Estimated by a model fitted to DFT

- Im-3m W(100) on P-3m1 Ta2C(0001): ML-r²SCAN+rVV10 work of separation (WoS) 5.73 J/m²
- TaB₂(0001)/Lu(101̄1) interface: ML-r²SCAN+rVV10 work of separation (WoS) 4.91 J/m²
- Cu(111) on a RhSi(110) (FeSi type) substrate: ML-r²SCAN+rVV10 (remark: this method has passed no lab check, and failed one on pairs that react) interfacial cleavage energy 3.09 J/m²
- NbIr₃(100)/Ti₂C(100) interface: ML-r²SCAN+rVV10 work of separation (WoS) 4.85 J/m²